Surrogate-model predictions

Crystal	Method	Ideal work of separation [J/m2]
I-42m Zr3GeO8(001)/P6_3/mmc BN(0001)	estimated r2SCAN+rVV10	0.38
Cmcm Zr3AlN(010)/Pm-3m LaMg(110)	estimated r2SCAN+rVV10	2.36